Estimates from a network trained on simulations for materials that may not exist

We ran ML-r2SCAN + spin-orbit coupling on KCaSbS$_3$ in C2/c, #15 and found that its valence spin splitting coefficient α is 0.0000 eV Å.